# Output of a DFT surrogate for materials that may not exist (not simulated directly)

| compound | symmetry | system | functional | remark | result |
|---|---|---|---|---|---|
| Y10In3Te3 | P-62m | - | ML-r²SCAN | - | estimated electronic band gap 0.00 eV |
| TiNbAsO6 | P-1 | (010) surface, from the bulk band edges | ML-HSE06 | - | ionization energy 8.07 eV |
| HfRu5Al4 | P4/mmm, #123 | - | ML-r²SCAN | - | B0 218 GPa |
| Hf | P63/mmc | dilute Ba solute | ML-r²SCAN | - | enthalpy of solution from the pure element 3.07 eV |
| Pa | P63/mmc | dilute V solute | ML-r²SCAN | - | enthalpy of solution from the pure element 0.58 eV |
| a-Ge33Sb21Se46 | - | - | ML-r²SCAN | a learned potential made the glass | static relative permittivity 23.1 |
| amorphous 53.8SiO2·36.3SrO·9.9Ta2O5 | - | - | an ML model of a learned potential | - | volumetric mass density 4.17 g cm⁻³ |
| MnFe2Ni | P4/mmm | - | ML-r²SCAN | - | plasma energy 4.54 eV |
| In0.4375Al0.5625As0.375Sb0.625/GaSb heterojunction, (001) orientation, at the in-plane lattice constant of InP | - | - | ML-HSE06 with spin–orbit coupling | this method failed a lab check | valence band offset of In0.4375Al0.5625As0.375Sb0.625 with respect to GaSb -0.43 eV |
| amorphous La0.7B0.3O1.5/4H-SiC stack | - | - | ML-r²SCAN with hybrid band edges | a learned potential made the glass; this method failed a lab check | conduction band offset of La0.7B0.3O1.5 with respect to 4H-SiC 0.78 eV |
| Ta2VIr | Fm-3m, #225 | (331) surface | ML-r²SCAN | - | work function Φ 4.23 eV |
| MgNb4N4 | R-3m | (11-20) surface | ML-r²SCAN | - | specific surface energy 2.27 J m-2 |